| compound | space group | system | functional | vacuum work function [eV] |
|---|---|---|---|---|
| monoclinic Cu$_{6}$MnZr$_{2}$(102) slab | C2/m, monoclinic | - | ML-r²SCAN | 4.0 |
| Ta3Si2 | P4/mbm | (210) surface | ML-r²SCAN | 4.4 |